WSi<sub>2</sub>N<sub>4</sub> monolayer/Pb(110) by ML-r2SCAN+rVV10 with HSE06 band edges (remark: this method failed a lab check) -> barrier height Φ<sub>Bn</sub> 0.6 eV
SnSe monolayer/TiSe<sub>2</sub> by ML-r2SCAN+rVV10 with HSE06 band edges (remark: this method failed a lab check) -> barrier height Φ<sub>Bn</sub> 1.5 eV
ZrNCl monolayer/TaSe<sub>2</sub> by ML-r2SCAN+rVV10 with HSE06 band edges (remark: this method failed a lab check) -> barrier height Φ<sub>Bn</sub> 1.0 eV
TiS<sub>3</sub> monolayer/AuIn<sub>2</sub>(111) by ML-r2SCAN+rVV10 with HSE06 band edges (remark: this method failed a lab check) -> barrier height Φ<sub>Bn</sub> 0.2 eV
HfSe<sub>2</sub> monolayer/NbS<sub>2</sub> by ML-r2SCAN+rVV10 with HSE06 band edges (remark: this method failed a lab check) -> barrier height Φ<sub>Bn</sub> 1.2 eV
WSSe monolayer (Se side down)/Mo(100) by ML-r2SCAN+rVV10 with HSE06 band edges (remark: this method failed a lab check) -> barrier height Φ<sub>Bn</sub> 0.8 eV
WSi<sub>2</sub>N<sub>4</sub> monolayer/HfN(100) by ML-r2SCAN+rVV10 with HSE06 band edges (remark: this method failed a lab check) -> barrier height Φ<sub>Bn</sub> 0.0 eV
ZrNCl monolayer/TaN(110) by ML-r2SCAN+rVV10 with HSE06 band edges (remark: this method failed a lab check) -> barrier height Φ<sub>Bn</sub> -0.2 eV
Bi<sub>2</sub>Te<sub>3</sub> monolayer/CuZn(110) by ML-r2SCAN+rVV10 with HSE06 band edges (remark: this method failed a lab check) -> barrier height Φ<sub>Bn</sub> -0.8 eV
SnO monolayer/Ti<sub>3</sub>C<sub>2</sub>Cl<sub>2</sub> by ML-r2SCAN+rVV10 with HSE06 band edges (remark: this method failed a lab check) -> barrier height Φ<sub>Bn</sub> 2.5 eV
monolayer α-In2Se3 (tetrahedral In down) on Ir(110) by ML-r2SCAN+rVV10 with HSE06 band edges (remark: this method failed a lab check) -> barrier height Φ<sub>Bn</sub> 0.1 eV
ZrNCl monolayer/Pd(111) by ML-r2SCAN+rVV10 with HSE06 band edges (remark: this method failed a lab check) -> barrier height Φ<sub>Bn</sub> 0.3 eV
ZrNCl monolayer/Os(10-10) by ML-r2SCAN+rVV10 with HSE06 band edges (remark: this method failed a lab check) -> barrier height Φ<sub>Bn</sub> 0.2 eV
GaTe monolayer/As(01-12) by ML-r2SCAN+rVV10 with HSE06 band edges (remark: this method failed a lab check) -> barrier height Φ<sub>Bn</sub> 0.8 eV
monolayer ZrSe3 on TaSe2 by ML-r2SCAN+rVV10 with HSE06 band edges (remark: this method failed a lab check) -> barrier height Φ<sub>Bn</sub> 0.9 eV
monolayer HfSe2 on Bi(01-12) by ML-r2SCAN+rVV10 with HSE06 band edges (remark: this method failed a lab check) -> barrier height Φ<sub>Bn</sub> 0.2 eV
InSe monolayer/NbC(100) by ML-r2SCAN+rVV10 with HSE06 band edges (remark: this method failed a lab check) -> barrier height Φ<sub>Bn</sub> 0.0 eV
monolayer GeSe on Ti(0001) by ML-r2SCAN+rVV10 with HSE06 band edges (remark: this method failed a lab check) -> barrier height Φ<sub>Bn</sub> 1.1 eV
MoSi<sub>2</sub>N<sub>4</sub> monolayer/NbN(100) by ML-r2SCAN+rVV10 with HSE06 band edges (remark: this method failed a lab check) -> barrier height Φ<sub>Bn</sub> -0.2 eV
WSi<sub>2</sub>N<sub>4</sub> monolayer/Ru(11-20) by ML-r2SCAN+rVV10 with HSE06 band edges (remark: this method failed a lab check) -> barrier height Φ<sub>Bn</sub> 0.6 eV
Bi<sub>2</sub>Se<sub>3</sub> monolayer/Zr(0001) by ML-r2SCAN+rVV10 with HSE06 band edges (remark: this method failed a lab check) -> barrier height Φ<sub>Bn</sub> -0.5 eV
h-BN monolayer/ZrSiTe by ML-r2SCAN+rVV10 with HSE06 band edges (remark: this method failed a lab check) -> barrier height Φ<sub>Bn</sub> 3.7 eV
WSSe monolayer (S side down)/PtTe<sub>2</sub> by ML-r2SCAN+rVV10 with HSE06 band edges (remark: this method failed a lab check) -> barrier height Φ<sub>Bn</sub> 0.4 eV
WSSe monolayer (S side down)/NiAl(110) by ML-r2SCAN+rVV10 with HSE06 band edges (remark: this method failed a lab check) -> barrier height Φ<sub>Bn</sub> 0.6 eV
WSSe monolayer (S side down)/Ni(111) by ML-r2SCAN+rVV10 with HSE06 band edges (remark: this method failed a lab check) -> barrier height Φ<sub>Bn</sub> 0.7 eV
monolayer PdSe2 on Y(0001) by ML-r2SCAN+rVV10 with HSE06 band edges (remark: this method failed a lab check) -> barrier height Φ<sub>Bn</sub> 1.1 eV
ZrNCl monolayer/TaS<sub>2</sub> by ML-r2SCAN+rVV10 with HSE06 band edges (remark: this method failed a lab check) -> barrier height Φ<sub>Bn</sub> 1.5 eV
WSSe monolayer (S side down)/PdTe<sub>2</sub> by ML-r2SCAN+rVV10 with HSE06 band edges (remark: this method failed a lab check) -> barrier height Φ<sub>Bn</sub> 0.8 eV
GaS monolayer/Ru(0001) by ML-r2SCAN+rVV10 with HSE06 band edges (remark: this method failed a lab check) -> barrier height Φ<sub>Bn</sub> 0.8 eV
h-BN monolayer/Fe(110) by ML-r2SCAN+rVV10 with HSE06 band edges (remark: this method failed a lab check) -> barrier height Φ<sub>Bn</sub> 2.2 eV
PtS<sub>2</sub> monolayer/Ag(100) by ML-r2SCAN+rVV10 with HSE06 band edges (remark: this method failed a lab check) -> barrier height Φ<sub>Bn</sub> 0.8 eV
ZrSe<sub>3</sub> monolayer/1T-TaSe<sub>2</sub> by ML-r2SCAN+rVV10 with HSE06 band edges (remark: this method failed a lab check) -> barrier height Φ<sub>Bn</sub> 0.5 eV